{"compound": "Sc2SiO5", "space_group": "C2/c", "system": "(100) surface", "method": "ML-r²SCAN", "γ_surf [J m⁻²]": 1.08}